{"compound": "Ba₅Sr₄Ca₃₀Mg₆", "space_group": "P6̄m2", "method": "ML-r²SCAN", "bulk modulus B0 [GPa]": 16.0}
{"compound": "WGa₃₁P₃₂", "space_group": "Cc", "method": "ML-r²SCAN+rVV10", "shear modulus [GPa]": 54}
{"compound": "Y₃AsSe₂", "space_group": "P3̄m1", "method": "ML-r²SCAN", "intraband plasma frequency [eV]": 5.07}
{"compound": "silicon nitride (0001) (α-silicon nitride structure)/palladium(111) interface", "method": "ML-r²SCAN+rVV10 with HSE06 band edges", "Schottky barrier to the conduction band [eV]": 4.38}
{"compound": "BaSc₂Si₃O₁₀", "space_group": "P2₁/m", "system": "La_{Ba}", "method": "ML-r²SCAN with HSE06 band edges", "remark": "further charges may be stable", "trap level Et − Ev (-1/0) [eV]": 6.11}
{"compound": "Ti₀.₈₃P₀.₀₉C₀.₀₈ glass", "method": "ML-r²SCAN", "remark": "a learned potential made the glass; the modulus is about 15% above a fully relaxed glass's", "E-modulus [GPa]": 122}
{"compound": "Ag₂BeSnSe₃S", "space_group": "Cm", "system": "V_{Sn}", "method": "ML-r²SCAN+rVV10 with HSE06 band edges", "remark": "further charges may be stable", "trap level Et − Ev (0/+1) [eV]": 0.44}
{"compound": "Cr3N4", "space_group": "P-6m2", "system": "(20-21) surface", "method": "ML-r²SCAN", "surface energy [J/m²]": 2.17}